Estimates, from a fitted model

# ML-estimated bulk modulus [GPa]; ML-estimated hardness [GPa]; ML-estimated volume per atom [Å³]; ML-estimated linear coefficient of thermal expansion [10⁻⁶/K]; ML-estimated Debye temperature [K]
GeN (P6_3mc, hexagonal): 93 9.9 13.70 6.7 474
SnRu: 143 6.2 18.12 9.7 301
Eu4P2O: 58 3.70 25.4 15.4 252
Ca2NiO2Cu2Se2: 69 3.33 15.41 16.4 254
AlSmS3: 84 3.93 20.2 12.4 348
Au0.69Pd0.31Se2: 42.3 1.52 22.4 11.7 182
Ta2Ca4O9: 127 7.2 12.99 10.7 463
NbIn2: 96 3.16 21.1 11.9 269
ScAsGe2: 81 4.38 19.70 11.5 328
TaBr4F: 10.5 1.22 29.4 30.6 116
Ti2PHCO5: 57 6.1 12.70 10.6 427
Ni8Ta: 212 5.00 11.49 11.0 410
F2: 4.01 0.52 15.15 44.1 157
Bi2CoO4 (Pnma, orthorhombic): 57 3.04 15.18 11.6 239
TiW2O8: 79 5.2 16.56 -8.1 336
Pd2InSc: 123 2.96 17.22 15.3 269
Ga2Mn4Er5Sb5: 71 3.77 22.5 14.0 250
Ta5Rb3O14: 124 7.6 14.99 7.0 354
Na2PHS4: 21.0 1.14 20.9 29.3 251
TmCr2C: 145 8.0 13.49 10.2 403
Ni2.8Mn0.2C (R-3c, rhombohedral): 202 6.5 9.97 11.3 395
Ba10As6O26H2: 66 3.31 16.25 15.8 310
Cr2Tl2ZrB2O11: 147 8.5 11.35 7.1 423
Sn2Ru2Ce (I4/mmm, tetragonal): 107 4.52 20.9 11.3 235
CoGeO2: 84 5.7 12.25 11.4 383
ZnNdO3: 155 7.1 12.18 12.1 416
ZrFeS: 148 7.0 14.95 10.1 437
Mo2Nd: 128 4.01 20.3 7.6 227
Sr2CaZn2Tb2Te8: 35.9 1.97 31.1 14.9 188
Pr3Dy4V3Sn4O26: 126 7.6 13.65 5.5 401
Ni2FeF6: 107 3.43 11.46 10.9 441
VPd2.91S0.09: 184 3.85 14.29 12.9 332